Machine-learning estimates, not calculations

Bi₂MgO₆(100) [P4₂/mnm]/KNdTe₂(101̄4) [R3̄m]; ML-predicted r2SCAN+rVV10; separation work: 2.1 J/m2